monoclinic ordered Sr0.5Ca0.5O [C2/c, No. 15], C interstitial / an ML model of the study of a defect (r²SCAN, against HSE06's band edges, with one trapped carrier's self-interaction removed) (remark: further charges may be stable) / defect's formation energy in mid-gap, under the growth that favours it: 4.73 eV
In2MoH10C11O8 [I41/amd], interstitial In, in the growth that favours it most / ML-r²SCAN with HSE06 band edges (remark: further charges may be stable) / formation energy with Fermi level in mid gap: 2.50 eV